Neural-network predictions for materials that may not exist:

[ML-DFT (r2SCAN)] Ta2Ge in Pnnm, neutral Ge vacancy, Ge-rich: formation energy = 3.0 eV
[ML-r2SCAN+rVV10] ordered CdSe0.5S0.5 in R3m, neutral V_Cd, Cd-rich: formation energy = 3.7 eV
[ML-DFT (r2SCAN)] CoIr2S4 in Fd-3m, neutral S vacancy, S-rich: formation energy = 3.3 eV
[ML-DFT (r2SCAN)] Sc5Ir4Si10 in P4/mbm, neutral Ir vacancy, Ir-rich: formation energy = 3.0 eV
[ML-DFT-PBEsol] HfNi2Sb in P4/mmm, neutral Hf vacancy, Hf-rich: formation energy = 1.4 eV
[ML-r2SCAN+rVV10] MgIn2Sb2Te in Cmc21, neutral V_Sb, Sb-rich: formation energy = 2.4 eV
[ML-DFT (r2SCAN)] Ba6Ru4S7O7 in C2/m, neutral V_O, O-rich: formation energy = 3.8 eV
[ML-r2SCAN+rVV10] ordered AgAl0.5Ga0.5TeSe in C2, neutral V_Ag, Ag-rich: formation energy = 0.5 eV
[ML-DFT (r2SCAN)] SrLa4Al6O16 in Pban, neutral V_Al, Al-rich: formation energy = 11.7 eV
[ML-DFT (r2SCAN)] Sr2PdO3 in Immm, neutral V_O, O-rich: formation energy = 2.9 eV
[ML-DFT (r2SCAN)] Mg2YF7 in P21/c, neutral V_Y, Y-rich: formation energy = 16.5 eV
[ML-DFT (r2SCAN)] Zr9In10Ru in R32, neutral In vacancy, In-rich: formation energy = 1.8 eV
[ML-DFT (r2SCAN)] In3Sn4 in Cmcm, neutral V_Sn, Sn-rich: formation energy = 0.3 eV
[ML-r2SCAN+U] β-chromium arsenate, neutral V_O, O-rich: formation energy = 2.5 eV
[ML-DFT (r2SCAN)] Ta2Cr6PC5 in Cccm, neutral Ta vacancy, Ta-rich: formation energy = 4.1 eV
[ML-DFT (r2SCAN)] Ir5ZnSn2B2 in P4/mbm, neutral B vacancy, B-rich: formation energy = 0.1 eV
[ML-DFT (r2SCAN)] gallium metaphosphate in P21/c, neutral V_O, O-rich: formation energy = 4.0 eV
[ML-DFT (r2SCAN)] LiTiO2 in P-4m2, neutral V_Ti, Ti-rich: formation energy = 1.7 eV
[ML-DFT (r2SCAN)] Ba2Cu2RhO6 in R-3m, neutral V_O, O-rich: formation energy = 2.1 eV
[ML-r2SCAN+rVV10] Mg2HfS4 in P4122, neutral V_S, S-rich: formation energy = 4.5 eV
[ML-DFT (r2SCAN)] Ir3Si in Pnma, neutral V_Si, Si-rich: formation energy = 3.2 eV
[ML-DFT (r2SCAN)] FNiPt2 in P4/mmm, neutral V_F, F-rich: formation energy = 1.7 eV
[ML-DFT (r2SCAN)] La3Mg2V6RuO24 in P21/c, neutral Vac_La, La-rich: formation energy = 13.3 eV
[ML-DFT (r2SCAN)] Ba2Rh2Sb in C2/c, neutral V_Ba, Ba-rich: formation energy = 2.1 eV